Estimates for ideal, clean interfaces

According to ML-estimated r2SCAN+rVV10, Sn(110) (I41/amd) with a V3B2(100) (P4/mbm) overlayer has a work per unit area to separate the interface into two free surfaces of 2.89 J m-2. According to ML-estimated r2SCAN+rVV10, RbNdO2(10-14) (R-3m) with a CaWO4(001) (I41/a) overlayer has a work per unit area to separate the interface into two free surfaces of 0.87 J m-2. At the ML-estimated r2SCAN+rVV10 level, YOF(0001) (R-3m) with a Bi2Te2Se(0001) (R-3m) overlayer shows a work per unit area to separate the interface into two free surfaces of 0.22 J m-2. According to ML-estimated r2SCAN+rVV10, AlInP2(001) (P-4m2) [zincblende (100)] with a ZrSiS(001) (P4/nmm) overlayer (remark: this method failed a lab check: work of separation) has a work per unit area to separate the interface into two free surfaces of 0.39 J m-2. At the ML-estimated r2SCAN+rVV10 level, CsN3(100) (I4/mcm) with an YGe3(010) (Cmcm) overlayer (remark: this method failed a lab check: work of separation) shows a work per unit area to separate the interface into two free surfaces of 0.97 J m-2. At the ML-estimated r2SCAN+rVV10 level, RbErO2(10-14) (R-3m) with a GaP(111)A (F-43m) overlayer shows a work per unit area to separate the interface into two free surfaces of 0.97 J m-2. According to ML-estimated r2SCAN+rVV10, SrN2O6(100) (Pa-3) with a Pd7Se2(001) (P21/c) overlayer (remark: this method failed a lab check: work of separation) has a work per unit area to separate the interface into two free surfaces of 0.43 J m-2. According to ML-estimated r2SCAN+rVV10, V2AlC(10-10) (P63/mmc) with a NbRu(110) (P4/mmm) overlayer has a work per unit area to separate the interface into two free surfaces of 3.15 J m-2. According to ML-estimated r2SCAN+rVV10, Bi2TeO5(100) (Aem2) with a Ti(10-11) (P63/mmc) overlayer (remark: this method failed a lab check: work of separation) has a work per unit area to separate the interface into two free surfaces of 5.17 J m-2. At the ML-estimated r2SCAN+rVV10 level, Al(100) (Fm-3m) with a NbSb2(10-1) (C2/m) overlayer shows a work per unit area to separate the interface into two free surfaces of 1.12 J m-2. At the ML-estimated r2SCAN+rVV10 level, LaGaO3(100) (Pnma) with a NbIr(100) (P4/mmm) overlayer (remark: this method failed a lab check: work of separation) shows a work per unit area to separate the interface into two free surfaces of 3.1 J m-2. At the ML-estimated r2SCAN+rVV10 level, a La(111) coating on TiO2(001) (anatase structure) (remark: this method failed a lab check: a work of adhesion's change between two substrates) shows a reversible work per unit area to separate the interface into two free surfaces of 2.14 J m-2. According to ML-estimated r2SCAN+rVV10, LaOF(101) (P4/nmm) with a Ti2InN(0001) (P63/mmc) overlayer (remark: this method failed a lab check: work of separation) has a work per unit area to separate the interface into two free surfaces of 1.58 J m-2. According to ML-estimated r2SCAN+rVV10, BaSnF6(11-20) (R-3) with a Cu(111) (Fm-3m) overlayer (remark: this method failed a lab check: work of separation) has a work per unit area to separate the interface into two free surfaces of 0.35 J m-2. At the ML-estimated r2SCAN+rVV10 level, Cmcm ZrSi2(010) on C2/m Sr2Ru3O10(10-1) shows a work per unit area to separate the interface into two free surfaces of 4.77 J m-2. At the ML-estimated r2SCAN+rVV10 level, Yb(100) (Fm-3m) with a Mo2N(001) (I41/amd) overlayer shows a work per unit area to separate the interface into two free surfaces of 2.13 J m-2. At the ML-estimated r2SCAN+rVV10 level, Pm-3m ThRh3(110) on Cmcm TaB(010) shows a work per unit area to separate the interface into two free surfaces of 5.72 J m-2. At the ML-estimated r2SCAN+rVV10 level, Pb(001) on TiO2(001) (brookite structure) (remark: this method failed a lab check: a work of adhesion's change between two substrates) shows a reversible work per unit area to separate the interface into two free surfaces of 0.44 J m-2. At the ML-estimated r2SCAN+rVV10 level, Y2BiO2(101) (I4/mmm) with a ZrC(100) (Fm-3m) overlayer shows a work per unit area to separate the interface into two free surfaces of 1.21 J m-2. According to ML-estimated r2SCAN+rVV10, Ti5Se4(110) (I4/m) with a LaZn(100) (Pm-3m) overlayer has a work per unit area to separate the interface into two free surfaces of 1.54 J m-2. At the ML-estimated r2SCAN+rVV10 level, P4/mmm FeNi(101) on P63/mmc VP(10-10) shows a work per unit area to separate the interface into two free surfaces of 3.52 J m-2. According to ML-estimated r2SCAN+rVV10, Pm-3m ScPt3(100) on P6422 TaSi2(0001) has a work per unit area to separate the interface into two free surfaces of 4.67 J m-2. According to ML-estimated r2SCAN+rVV10, ZnAl2S4(110) (Fd-3m) with a Li2S(110) (Fm-3m) overlayer has a work per unit area to separate the interface into two free surfaces of 0.59 J m-2. According to ML-estimated r2SCAN+rVV10, P63/mmc Lu(0001) on R-3m HgIn(10-14) has a work per unit area to separate the interface into two free surfaces of 2.42 J m-2.